Machine-learning estimates for materials that may not exist (not first-principles results).

Cu2MoTe4(310) surface in I-43m by ML-RPBE => energy of sulfur adsorption with the revised Perdew–Burke–Ernzerhof (RPBE) functional 0.2 eV
RuPdSi2 in P21, (100) surface by ML-RPBE => ΔE_ads(CO) at the RPBE level -1.0 eV
BAl2As3(010) surface in Cc by an ML model of the study of adsorption in HSE06+D4 (starting from r²SCAN+rVV10's structures) => HSE06-D4 Ead of O 0.0 eV
MnPd(010) surface in Cmcm by ML-r²SCAN => ΔE_ads(H2O) at the r²SCAN level -0.4 eV
CaNi4O8(0001) surface in R-3m by an ML model of the study of adsorption in HSE06 (starting from r²SCAN's structures) => H adsorption energy (HSE06) -1.1 eV
Sr3MgTi6V2N12(11-23) surface in R-3m by ML-RPBE => energy of hydrogen adsorption with the revised Perdew–Burke–Ernzerhof (RPBE) functional -0.5 eV
NiLa2(0001) surface in P63/mmc by an ML model of the study of adsorption in HSE06+D4 (starting from r²SCAN+rVV10's structures) => HSE06-D4 Ead of H -0.9 eV
La12Hf3TaN16(001) surface in Fmmm by ML-r²SCAN => r2SCAN-calculated oxygen adsorption energy ΔE_O -2.1 eV